Estimates, from a fitted model

# ML-estimated band gap [eV]; ML-estimated Debye temperature [kelvin]; ML-estimated mean atomic volume [Å³ per atom]; ML-estimated shear modulus G [GPa]; ML-estimated formation enthalpy [eV/at.]
Gd2SSe2, 2.0, 241, 25.0, 33, -2.23
N2 Na8 O13 W4, 3.9, 313, 14.38, 25, -2.04
calcium gallium arsenide (Ca$_3$Ga$_2$As$_4$), 1.2, 293, 24.0, 32, -0.94
Ga2CuS4, 1.6, 306, 19.81, 28, -0.78
Co$_7$K$_{3.88}$O$_{24}$P$_6$Rb$_{0.12}$, 3.7, 388, 13.78, 26, -2.19
Bi3 Cl3 H2 S4, 1.9, 176, 22.3, 14, -0.54
Ge2 N2 Ni1 Se2, 1.5, 267, 17.38, 31, -0.19
rubidium tin antimonide (Rb$_5$SnSb$_3$), 0.72, 129, 42.0, 7.0, -0.51